All values below are estimates from a machine-learned model of what the named method would give, not calculations or measurements. Some random noise has been added.

Within ML-r2SCAN, the interfacial work of separation for the Sr(001)/Ti-ended Ti5Si3(0001) (Mn5Si3 structure) stack with 1.62 ML of S between the layers (remark: not checked against measurements) comes to 0.76 J/m2.
For a system consisting of a single F interstitial in the interfacial region of WGe2/Si(110) (remark: an idealized interface), the ML-r2SCAN segregation energy (negative when the best interface site is more stable than a site inside the semiconductor) is -1.33 eV.
For a system consisting of a single Y atom replacing Si and Au at an interstitial site on neighbouring sites in silicon (remark: all defects neutral), the ML-HSE06 defect-pair binding energy is 2.1 eV.
Estimated separation energy per unit area (after relaxation, impurity kept on the side that minimizes the energy) for Al(001) on HfC(110) (rock salt structure) with P at a coverage of 1/3 ML trapped beneath the film (remark: not checked against measurements) (ML-r2SCAN): 1.6 J/m2.
ML-r2SCAN+rVV10 | a layer of Au(111) on a substrate of Mo-ended rhombohedral MoB2-type MoB2(0001) with a sheet density of 1.1e15 Ti atoms per cm² sandwiched between them (remark: this method has passed no lab check, and failed one on pairs that react) | work of separation (relaxed, with the impurity staying on whichever surface gives the lower energy) | 4.6 J/m2
ML-r2SCAN | the Ir/Si(111) interface with Fe at an interstitial site (remark: an idealized interface) | segregation energy (energy change on moving the dopant from inside the semiconductor to its most stable interface site) | about -1.4 eV
The bulk-to-interface segregation energy that ML-r2SCAN assigns to Cr3Si on Si(001) with a single Zn atom replacing Si at the interface (remark: an idealized interface) is -2.4 eV.
Going by ML-r2SCAN+rVV10, the relaxed work of adhesion for Sn(100) bonded to W-ended WC(0001) (tungsten carbide structure) with O at an areal density of 9.7 nm^-2 in between (remark: this method has passed no lab check, and failed one on pairs that react) should be 0.64 J/m2.
For In at a site normally held by Si at the interface that Si(110) forms with HfMo2 (remark: an idealized interface), we find the ML-r2SCAN dopant segregation energy (positive if the dopant prefers the semiconductor interior to every interface site) to be -2.7 eV.
